Properties predicted by machine learning (not simulated directly):

Compound; Symmetry; Case; Method; Median phonon group velocity (heat-carrying modes) [km/s]
CaYCuTeSe2; Cmcm; at 300 K; ML-r2SCAN meta-GGA; 2.00